## InAs/GaAs1−xSbx (x = 0.75) heterojunction, (001) orientation, at the in-plane lattice constant of AlP
ML-HSE06+SOC results
remark: this method failed a lab check
band offset CBM(second layer) − CBM(first layer): 0.62 eV

## GaAs1−xSbx (x = 0.1875)/InxAl1−xP (x = 0.1875) heterojunction, (001) orientation, at the in-plane lattice constant of GaAs
ML-HSE06+SOC results
remark: this method failed a lab check
band offset CBM(second layer) − CBM(first layer): -0.14 eV

## InxGa1−xAs (x = 0.875)/In0.3125Al0.6875As0.5625Sb0.4375 heterojunction, (001) orientation, at the in-plane lattice constant of InP
ML-HSE06+SOC results
remark: this method failed a lab check
band offset CBM(second layer) − CBM(first layer): 1.13 eV

## Si0.84375Ge0.15625/Si0.1875Ge0.8125 on Si0.28125Ge0.71875(001)
ML-HSE06+SOC results
remark: this method failed a lab check
band offset CBM(second layer) − CBM(first layer): 0.62 eV

## Ge0.9375Sn0.0625/Si0.9375Ge0.0625 on Si0.25Ge0.75(110)
ML-HSE06+SOC results
remark: this method failed a lab check
band offset CBM(second layer) − CBM(first layer): -0.30 eV

## GaAs/AlAs1−xSbx (x = 0.25) heterojunction, (001) orientation, at the in-plane lattice constant of InP
ML-HSE06+SOC results
remark: this method failed a lab check
band offset CBM(second layer) − CBM(first layer): 0.46 eV

## Si/InxGa1−xAs (x = 0.25) heterojunction, (001) orientation, at the in-plane lattice constant of InP
ML-HSE06+SOC results
remark: this method failed a lab check
band offset CBM(second layer) − CBM(first layer): 0.25 eV

## GaSb/In0.8125Al0.125Ga0.0625As0.75Sb0.25 on GaSb(001)
ML-HSE06+SOC results
remark: this method failed a lab check
band offset CBM(second layer) − CBM(first layer): -0.68 eV

## In0.625Ga0.375As0.125P0.875/In0.125Ga0.875As on Si0.4375Ge0.5625(001)
ML-HSE06+SOC results
remark: this method failed a lab check
band offset CBM(second layer) − CBM(first layer): -0.10 eV

## InxAl1−xAs (x = 0.1875)/InxGa1−xP (x = 0.875) heterojunction, (001) orientation, at the in-plane lattice constant of Al0.1875Ga0.8125P
ML-HSE06+SOC results
remark: this method failed a lab check
band offset CBM(second layer) − CBM(first layer): 0.00 eV

## In0.5625Al0.4375As0.6875Sb0.3125/InxAl1−xAs (x = 0.5625) heterojunction, (001) orientation, at the in-plane lattice constant of GaSb
ML-HSE06+SOC results
remark: this method failed a lab check
band offset CBM(second layer) − CBM(first layer): -0.11 eV

## In0.375Al0.625As0.3125Sb0.6875/GaSb heterojunction, (110) orientation, at the in-plane lattice constant of InAs
ML-HSE06+SOC results
remark: this method failed a lab check
band offset CBM(second layer) − CBM(first layer): -0.19 eV

## Al0.875Ga0.125As/AlP on Al0.4375Ga0.5625As(110)
ML-HSE06+SOC results
remark: this method failed a lab check
band offset CBM(second layer) − CBM(first layer): -0.38 eV

## InxAl1−xAs (x = 0.625)/In0.5625Ga0.4375As0.5625P0.4375 heterojunction, (001) orientation, at the in-plane lattice constant of In0.25Al0.75As
ML-HSE06+SOC results
remark: this method failed a lab check
band offset CBM(second layer) − CBM(first layer): -0.14 eV

## InP0.375Sb0.625/In0.75Ga0.25Sb on In0.5625Al0.4375Sb(001)
ML-HSE06+SOC results
remark: this method failed a lab check
band offset CBM(second layer) − CBM(first layer): 0.18 eV

## In0.125Al0.1875Ga0.6875As/InxAl1−xAs (x = 0.4375) heterojunction, (001) orientation, at the in-plane lattice constant of InP
ML-HSE06+SOC results
remark: this method failed a lab check
band offset CBM(second layer) − CBM(first layer): 0.29 eV

## In0.3125Al0.3125Ga0.375P/In0.0625Ga0.9375As0.6875P0.3125 heterojunction, (001) orientation, at the in-plane lattice constant of GaAs0.3125P0.6875
ML-HSE06+SOC results
remark: this method failed a lab check
band offset CBM(second layer) − CBM(first layer): 0.13 eV

## GaAs/In0.4375Al0.125Ga0.4375As on Al0.6875Ga0.3125As(001)
ML-HSE06+SOC results
remark: this method failed a lab check
band offset CBM(second layer) − CBM(first layer): -0.21 eV

## CdS1−xSex (x = 0.5625)/In0.875Ga0.125As0.8125Sb0.1875 heterojunction, (001) orientation, at the in-plane lattice constant of GaSb
ML-HSE06+SOC results
remark: this method failed a lab check
band offset CBM(second layer) − CBM(first layer): -0.30 eV

## InxGa1−xP (x = 0.1875)/InxAl1−xAs (x = 0.0625) heterojunction, (001) orientation, at the in-plane lattice constant of Al0.8125Ga0.1875P
ML-HSE06+SOC results
remark: this method failed a lab check
band offset CBM(second layer) − CBM(first layer): -0.46 eV

## ZnO/AlxGa1−xN (x = 0.125) heterojunction, (0001) orientation, at the in-plane lattice constant of AlN
ML-HSE06+SOC results
remark: this method failed a lab check
band offset CBM(second layer) − CBM(first layer): 0.59 eV

## AlAs0.8125P0.1875/Zn0.75Mg0.25Se0.6875Te0.3125 on GaAs(001)
ML-HSE06+SOC results
remark: this method failed a lab check
band offset CBM(second layer) − CBM(first layer): 0.10 eV

## InxAl1−xN (x = 0.1875)/AlxGa1−xN (x = 0.125) heterojunction, (0001) orientation, at the in-plane lattice constant of GaN
ML-HSE06+SOC results
remark: this method failed a lab check
band offset CBM(second layer) − CBM(first layer): -0.18 eV

## Al0.75Ga0.25P0.8125Sb0.1875/AlxGa1−xAs (x = 0.1875) heterojunction, (001) orientation, at the in-plane lattice constant of GaAs
ML-HSE06+SOC results
remark: this method failed a lab check
band offset CBM(second layer) − CBM(first layer): 0.22 eV